C22H22N2O6 (P-1) was studied in ML-r2SCAN+U, where its electron effective mass m* equals 6.6 m_e. Within ML-r2SCAN, a (211)-oriented surface of Tl2Ir2O7 pyrochlore is found to have a γ_surf of 1.42 J/m2. CdxMg1−xTe (x = 0.9375)/HgxCd1−xTe (x = 0.125) on InSb(110) was studied in ML-HSE06 with spin–orbit coupling (remark: this method failed a lab check), where its valence band offset ΔEv (positive if lower in Hg0.125Cd0.875Te) equals -0.12 eV. barium lead fluoride (Ba3Pb2F16) (P1) was studied in ML-r2SCAN, where its shear modulus G equals 17.0 GPa. Within an ML model of the study of a defect (r2SCAN, against HSE06's band edges), interstitial Cu in Hf3TiO2N4 (Ibca) (remark: further charges may be stable) is found to have a defect formation energy E_f (EF at midgap, most favorable chemical potentials) of 1.68 eV. Within ML-r2SCAN+rVV10, a P42/ncm AuBr(001)/Fdd2 Sr3P4(100) stack (remark: this method failed a lab check) is found to have an ideal work of separation of 0.50 J/m2. A substitutional bromine impurity at the sulfur site in P-phase Cu2MoS4 was studied in ML-HSE06 (remark: further charges may be stable), where its E(0/+) - E_VBM equals 0.93 eV. Within ML-r2SCAN+rVV10 with HSE06 band edges, Fm-3m CoSi2(111) on Fm-3m K2PdCl6(111) (remark: this method failed a lab check) is found to have an n-type Schottky barrier of 0.39 eV. A (0001)-oriented surface of cesium barium oxide (Cs2Ba2O3) (R-3m) was studied in ML-r2SCAN, where its ionization potential equals 1.50 eV. Within ML-r2SCAN, a dilute Pd impurity in Ru (P63/mmc) is found to have a dissolution energy from the elemental solute of 0.72 eV. Within ML-r2SCAN, a neutral vacancy on the sulfur sublattice in Y2Al2CdPdS8 (P42/mmc) (S-rich) is found to have a formation energy of 2.09 eV. LiAl2Ga3B4O14 (Amm2) was studied in ML-r2SCAN (remark: without LO-TO splitting), where its highest phonon wavenumber at q = 0 (without LO–TO splitting) equals 1410 cm-1.